Approximate values from a learned model for real and hypothetical materials (not calculations).

Crystal  Symmetry  Case  Theory  κ_L [W m-1 K-1]
Ag2ScAlTe4  I-4  at 300 K  ML-r2SCAN+rVV10  0.66
orthorhombic gallium indium phosphide (GaInP3)  Pnma, No. 62  at T = 300 K  ML-r²SCAN  4.1
orthorhombic thallium titanium vanadium oxide (TlTiVO5)  P2_12_12_1, No. 19  at T = 300 K  ML-r²SCAN  0.92
monoclinic ZrNdGeO4(OH)  P2_1/c, No. 14  at T = 300 K  ML-r²SCAN  4.3
Eu2Sb3PO8  P-1  at 300 K  ML-r²SCAN  1.17
triclinic Ca2NiSe4O10Cl2  P-1, No. 2  at T = 300 K  ML-r2SCAN+U  1.35
orthorhombic silver actinium indium selenide (Ag2AcInSe4)  Pmn2_1, No. 31  at T = 300 K  ML-r2SCAN+rVV10  0.43
orthorhombic potassium iron selenide (K2FeSe2)  Ibam, No. 72  at T = 300 K  ML-r2SCAN+rVV10  1.44
orthorhombic MgLi2SbO4  Pmn2_1, No. 31  at T = 300 K  ML-r²SCAN  7.6
tetragonal ordered Sr0.75Ca0.25F2  I4/mmm, No. 139  at T = 300 K  ML-r²SCAN  5.6
triclinic RbAgEuTaO5  P1, No. 1  at T = 300 K  ML-r²SCAN  1.77
triclinic InVO(AsO4)  P-1, No. 2  at T = 300 K  ML-r2SCAN+U  6.0
triclinic ordered Cs1.75K0.25NaTaTe4  P-1, No. 2  at T = 300 K  ML-r2SCAN+rVV10  0.37
cubic Al4As3N  P-43m, No. 215  at T = 300 K  ML-r²SCAN  34.4
hexagonal cerium manganese indium sulfide (Ce3MnInS7)  P6_3, No. 173  at T = 300 K  ML-r²SCAN  1.32
monoclinic KGaGe2O6  C2/c, No. 15  at T = 300 K  ML-r²SCAN  4.2
orthorhombic Y2FeTeO7  Imma, No. 74  at T = 300 K  ML-r2SCAN+U  3.17
triclinic AuGeF6  P-1, No. 2  at T = 300 K  ML-r²SCAN  2.85
Li2SeO4  Fddd  at 300 K  ML-r²SCAN  2.86
trigonal K2B2S7  P3m1, No. 156  at T = 300 K  ML-r2SCAN+rVV10  0.85
Na7Mn8AgF24  P4bm  at 300 K  ML-r2SCAN+U  1.58
orthorhombic cadmium iron vanadium oxide (CdFe4V2O12)  Cmce, No. 64  at T = 300 K  ML-r2SCAN+U  3.10
AgPrO2  R-3m  at 300 K  ML-r²SCAN  10.8
tetragonal Mg8Hg2Ge3Se11S2  I-4m2, No. 119  at T = 300 K  ML-r2SCAN+rVV10  1.73
triclinic iron oxide (Fe38O39)  P-1, No. 2  at T = 300 K  ML-r2SCAN+U  5.0
monoclinic strontium indium ruthenium oxide (Sr2InRuO6)  P2_1/c, No. 14  at T = 300 K  ML-r²SCAN  3.6
monoclinic GdMoO4F  C2/m, No. 12  at T = 300 K  ML-r²SCAN  1.95
triclinic Li3La9Zn2Si3S23  P-1, No. 2  at T = 300 K  ML-r²SCAN  1.47
monoclinic silver scandium hafnium sulfide (AgScHfS4)  C2/m, No. 12  at T = 300 K  ML-r2SCAN+rVV10  1.79
tetragonal ScVPO6  P4_2nm, No. 102  at T = 300 K  ML-r2SCAN+U  7.3
triclinic BaFeP2O7  P-1, No. 2  at T = 300 K  ML-r2SCAN+U  1.89
rhombohedral LaZnAsSe  R-3m, No. 166  at T = 300 K  ML-r2SCAN+rVV10  2.67